Properties predicted by machine learning for possibly hypothetical materials (not calculations):

ML-r2SCAN+rVV10 predicts that P-4m2 CdZnTe2(112) [zincblende (110)] on Fm-3m Pt(110) (remark: this method failed a lab check) has a work of separation W_sep of 2.35 J/m².

ML-r2SCAN+rVV10 predicts that KCl(001) (rock salt structure) covered by Ni(001) (remark: this method failed a lab check) has a work of separation W_sep of 0.51 J/m².

ML-r2SCAN+rVV10 predicts that Ag and V on each other's sites in AgVP2S6 (P2/c, monoclinic) (charge: 0) has a site-exchange energy for two neighboring atoms of 0.64 eV.

ML-r2SCAN+rVV10 predicts that CsYCaSe3 (Cmcm, orthorhombic) (calculated at 300 K) has an isotopically pure κph of 1.90 W/(m·K).

ML-r2SCAN on a learned potential's paths predicts that migration of the tungsten vacancy in Sr2WMoO8 (C2, monoclinic) (ion charge: 1, path: the easiest) has a migration energy of 2.16 eV.

ML-r2SCAN gives KRb2LiPd2F12 (P312) (at 300 K) an isotopically pure κph of 0.71 W/(m·K).

ML-r2SCAN gives Hf3Rh4In (R-3m) a Drude plasma frequency of 3.68 eV.

ML-r2SCAN+rVV10 gives glassy 63HfO2–24TiO2–9SiO2–4ZrO2 (mol%) (remark: a learned potential made the glass) a density ρ of 7.44 g/cm³.

ML-HSE06 predicts that K4Hg2PoSe (R-3m, rhombohedral) has a predicted energy gap of 1.90 eV.

ML-r2SCAN+rVV10 predicts that the SiO2(110) [I-42d]/orthorhombic FeAl3Si2(100) interface (remark: this method failed a lab check) has a work of separation W_sep of 2.06 J/m².

ML-r2SCAN+U gives CuFeAlO4 (P21, monoclinic) (calculated at 300 K) an isotopically pure κph of 7.6 W/(m·K).

ML-r2SCAN gives LaTi2Ir9 (P4/mmm, tetragonal) a predicted energy gap of 0.00 eV.

ML-r2SCAN predicts that Cd solute in Al at 700 K has a free energy change per solute atom on segregation from the bulk to grain boundaries of -0.37 eV.

ML-r2SCAN predicts that Ag2GaAlS4 (I-4, tetragonal) has an effective mass (holes) of 1.46 mₑ.

ML-r2SCAN predicts that a dilute Cu solute in columbium (Nb) has a ΔH_sol (elemental solute reference) of 0.46 eV.

ML-r2SCAN predicts that Sr3Pd6Ga2(1 0 0) (Fd-3m, cubic) has a WF of 2.90 eV.